Machine-learning estimates, not calculations

* tetragonal GeO2, complex of Ga in place of one O atom and Ta at a Ge site: surrogate HSE06 binding energy (positive if they attract) (Ga_O(-1) + Ta_Ge(+1) → Ga_O–Ta_Ge(0)) 0.8 eV
* In0.5Ga0.5As, with In and Ga in alternate (001) planes (the real alloy is mostly random), Re substituting for Ga with the Be_i defect as its nearest neighbour: ML-HSE06 fixed-charge binding energy (q = 0) 0.49 eV
* Cu2O in Pn-3m, In occupying one Cu site paired with the C-on-O substitution at nearest-neighbour distance: ML-predicted HSE06 binding energy when E_F lies at the valence band's top 0.49 eV
* C-type Y2O3, Te on O's site next to Ti on Y's site: surrogate HSE06 binding energy of the pair in charge state +1 1.22 eV
* θ-Al2O3, Li on Al's site next to W on Al's site: ML-HSE06 binding energy (attraction positive) for Li_Al(-2) + W_Al(+3) → Li_Al–W_Al(+1) 3.19 eV
* monoclinic ZrO2, Cu_i interstitial next to interstitial O: estimated HSE06 binding energy in the neutral charge state 3.41 eV
* bulk 2H-WS2, Si in place of one W atom beside an Al atom occupying a W site: surrogate HSE06 energy released by the reaction Al_W(-1) + Si_W(-1) → Al_W–Si_W(-2) 0.09 eV
* zinc-blende GaAs, nearest-neighbour pair of Lu substituting for Ga and a single In atom replacing Ga: ML-estimated HSE06 binding energy (positive if they attract) (In_Ga(0) + Lu_Ga(0) → In_Ga–Lu_Ga(0)) -0.03 eV
* wurtzite AlN, complex of Cl replacing a N atom and interstitial Co: ML-estimated HSE06 binding energy (positive if they attract) (between neutral defects) 1 eV
* α-quartz SiO2, complex of Br on the O site and substitutional Y on the Si sublattice: estimated HSE06 binding energy for E_F pinned at the conduction band's bottom 0.09 eV
* hexagonal La2O3 in P-3m1, S_O substitution paired with a Ni interstitial: ML-HSE06 fixed-charge binding energy for S_O(+2) + Ni_i(+2) → S_O–Ni_i(+4) 0.02 eV
* InGaZnO4 in P2/m, Nb on In's site next to interstitial Fe, an ordered alloy: estimated HSE06 binding energy for Nb_In(+2) + Fe_i(0) → Nb_In–Fe_i(+2) 0.16 eV
* SiGe, ordered as zinc blende (the real alloy is random), complex of substitutional boron on the silicon sublattice and a gallium atom occupying a germanium site: ML-estimated HSE06 binding energy for B_Si(-1) + Ga_Ge(-1) → B_Si–Ga_Ge(-2) -0.5 eV
* HfO2 in Pca21, 1NN complex of a single Ca atom replacing Hf with the Lu_Hf substitutional defect: ML-HSE06 binding energy (positive if they attract) (between neutral defects) 0.66 eV
* HfZrO4 in Pc, Mg_Hf-W_Zr pair, an ordered alloy: ML-HSE06 binding energy (positive if they attract) (Fermi level at the host's own trapped hole's level) 0.12 eV
* 4H-SiC, nearest-neighbor pair of a Ta_C substitution and substitutional P on the Si sublattice: ML-predicted HSE06 binding energy of the +2 complex 0.1 eV